1. Na₃ZnCuNi₃ (P2/m), neutral V_Ni center, Ni-rich conditions: ML-r2SCAN defect formation energy 0.53 eV
2. Mg4Fe2Ni9Pd4 (R32), neutral Mg vacancy, Mg-rich: ML-r2SCAN defect formation energy 2.30 eV
3. Ti₃Co₂Ga₃ (P4/mmm), neutral V_Co center, Co-rich conditions: ML-r2SCAN defect formation energy 1.05 eV
4. Zr3Ti2Ni3 (P63/mcm), neutral Zr vacancy, Zr-rich: ML-r2SCAN defect formation energy 3.05 eV
5. Na₂HgSe (Fm3̄m), neutral V_Se center, Se-rich conditions: ML-r2SCAN+rVV10 defect formation energy 3.57 eV
6. In₉Te₂ (Cmc2₁), neutral V_In center, In-rich conditions: ML-r2SCAN defect formation energy 0.13 eV
7. AlPr(AsO₄)₂ (C2/m), neutral V_O center, O-rich conditions: ML-HSE06 defect formation energy 2.12 eV
8. CaPdIrO₆ (P3̄1c), neutral V_O center, O-rich conditions: ML-r2SCAN defect formation energy 2.23 eV
9. KNa3Ge4P4 (P21/c), neutral P vacancy, P-rich: ML-r2SCAN defect formation energy 2.03 eV
10. Ca₈N₄Se (F4̄3m), neutral V_N center, N-rich conditions: ML-r2SCAN defect formation energy 2.53 eV
11. C15 Laves phase BaRh₂, neutral V_Rh center, Rh-rich conditions: ML-r2SCAN defect formation energy 0.54 eV
12. Cr3PtP4 (Pm), neutral Cr vacancy, Cr-rich: ML-r2SCAN defect formation energy 1.84 eV
13. Ti₃GeO₈ (Cmmm), neutral V_Ti center, Ti-rich conditions: ML-r2SCAN defect formation energy 14.16 eV
14. Li6Mg3Tl (P21/m), neutral Mg vacancy, Mg-rich: ML-PBEsol defect formation energy 0.70 eV
15. Pb₃SnO₄ (P4/mmm), neutral V_Pb center, Pb-rich conditions: ML-r2SCAN+rVV10 defect formation energy 1.74 eV
16. TiNbPd₁₁ (I4/m), neutral V_Pd center, Pd-rich conditions: ML-r2SCAN defect formation energy 1.43 eV
17. Bi₂Fe₄S₉ (P3̄c1), neutral V_S center, S-rich conditions: ML-r2SCAN defect formation energy 1.36 eV
18. NaLiSc2Ce4S12 (Cm), neutral S vacancy, S-rich: ML-r2SCAN defect formation energy 1.15 eV
19. Ni₉Ge₂S₂ (I4/mmm), neutral V_Ge center, Ge-rich conditions: ML-r2SCAN defect formation energy 2.43 eV
20. ZnCu₅SiO₇ (P2₁2₁2), neutral V_Si center, Si-rich conditions: ML-r2SCAN+rVV10 defect formation energy 9.37 eV
21. Hf₅GaC₃ (I4/mmm), neutral V_C center, C-rich conditions: ML-r2SCAN defect formation energy 2.66 eV
22. K₂Au₇Se (P4mm), neutral V_Au center, Au-rich conditions: ML-r2SCAN+rVV10 defect formation energy 0.24 eV
23. MnScHf3N5 (Cm), neutral Mn vacancy, Mn-rich: ML-r2SCAN defect formation energy 0.35 eV
24. Ca₆La₂Si₃SnRh₈ (P4/mmm), neutral V_Rh center, Rh-rich conditions: ML-r2SCAN defect formation energy 1.30 eV